Be3Si2O7 in R32, Be_Si | ML-hybrid DFT (HSE06) (remark: further charges may be stable) | transition level above valence band (+1/0) 0.9 eV
CdInSbTe in R3m, Se on Sb's site | ML-hybrid DFT (HSE06) (remark: further charges may be stable) | transition level above valence band (+1/0) 0.8 eV